1. film of Bi(0001) on Sb2O3(100): ML-r2SCAN+rVV10 with HSE06 band edges electron barrier 1.35 eV
2. Cu3Ti8N12 (space group R-3m), (0001) facet: ML-DFT-r2SCAN work function 5.27 eV
3. Ca3GaN3 (space group P63/m): ML-DD-RSH-CAM with spin-orbit coupling predicted band gap 2.17 eV
4. Ti(CO3)(OH)2 (space group P21): ML-DFT-r2SCAN shear modulus 31.2 GPa
5. Cs6Br2Cl3F (space group C2/m): ML-r2SCAN+rVV10 formation energy -2.31 eV/atom
6. amorphous Se0.47Zn0.42Te0.11: ML-r2SCAN+rVV10 (remark: a learned potential made the glass) Young's modulus 35.3 GPa
7. crystalline W3Ta/a-HfO2, interfacial oxygen 7 nm⁻²: ML-DFT-r2SCAN (remark: a learned potential made the glass; this method failed a lab check) effective work function 4.12 eV
8. TlTi2O4 (space group Cmmm): ML-DFT-r2SCAN predicted band gap 0.00 eV
9. P4/mmm Ba2Nb5O9(001) on Fm-3m PbS(100): ML-r2SCAN+rVV10 with HSE06 band edges (remark: this method failed a lab check) electron barrier -0.67 eV
10. ZnAlCrS4 (space group P3m1), aluminum vacancy (V_{Al}): ML-r2SCAN+rVV10 with HSE06 band edges (remark: further charges may be stable) transition level above valence band (0/-1) 0.57 eV
11. crystalline MoZrC2/a-ZrO2: ML-DFT-r2SCAN (remark: a learned potential made the glass) unrelaxed work of separation 1.95 J/m²
12. amorphous Y57In37Sn6 oxide: ML-r2SCAN+rVV10 (remark: a learned potential made the glass) formation energy -2.94 eV/atom
13. Pm-3m ScPd3(100)/Fm-3m MgO(100) Schottky contact: ML-r2SCAN+rVV10 with HSE06 band edges (remark: this method failed a lab check) electron barrier 3.22 eV
14. Lu3ScO6 (space group R-3), oxygen vacancy (V_{O}): ML-DD-RSH-CAM (remark: further charges may be stable) transition level above valence band (0/-1) 6.87 eV
15. Au(110)/MoSSe monolayer (S side down) contact: ML-r2SCAN+rVV10 with HSE06 band edges (remark: this method failed a lab check) electron barrier 0.38 eV
16. MgSnAsP (space group I212121), rhodium substitutional on tin (Rh_{Sn}), in the growth that favours it most: ML-r2SCAN+rVV10 with HSE06 band edges (remark: further charges may be stable) formation energy with Fermi level in mid gap 3.09 eV
17. GaInSb2 (space group P-4m2): ML-HSEsol predicted band gap 0.39 eV
18. ScTiRh2 (space group P4/mmm), (112) facet: ML-DFT (LDA) work function 4.05 eV
19. LiCa4B3N6 (space group Im-3m): ML-DFT-HSE06 static dielectric constant 13.7
20. HgNiSe2 (space group I4/mcm): ML-DFT-HSE06 predicted band gap 0.24 eV
21. amorphous As0.36Se0.31Te0.19Ga0.14: an ML model of a learned potential density 4.79 g/cm³
22. Pd2As on Ge(001): ML-DFT-r2SCAN interface energy 0.33 J/m²
23. Ba0.5Ca0.5Zr0.25Sn0.75O3/KNbO3 on SrZrO3(001): an ML model of a dielectric-dependent hybrid + spin-orbit coupling (remark: this method failed a lab check) hole barrier from the first layer into the second -0.79 eV
24. Rb2BaSiO4 (space group C2/m), (20-1) surface: ML-DFT (LDA) ionization energy 3.55 eV